Estimated by a model fitted to DFT

With estimated HSE06, we obtain for the nearest-neighbour pair of interstitial N and the H_i defect in α-Al2O3 in R-3c (remark: shallow levels aren't counted) a E_C − ε(+3/+2) of 7.2 eV.